Within ML-r²SCAN with HSE06 band edges, Rh2Sb on AlN(10-10) (remark: this method failed a lab check) is found to have an electron barrier height of 3.16 eV.

Pd₈ZrHfLa (#2) was studied in ML-DFT (r2SCAN), where its plasma frequency ω_p equals 3.65 eV.